Li$_{9}$Mn$_{4}$Pt$_{3}$ [C2/m, no. 12] / ML-r2SCAN / shear modulus 28.5 GPa
Ag$_{3}$As$_{4}$O$_{10}$(BO$_{3}$) [P$\bar{1}$, no. 2] / ML-HSE06 / predicted band gap 2.57 eV
Hf$_{5}$P$_{2}$Te$_{4}$ [R$\bar{3}$m, no. 166] / ML-r2SCAN, quasi-harmonic to first order / mean linear thermal expansion at 300 K by r2SCAN 10.7 10⁻⁶/K
(010) ZrBeNb$_{2}$B$_{8}$ surface [Pbcn, no. 60] / ML-r2SCAN / work function 4.53 eV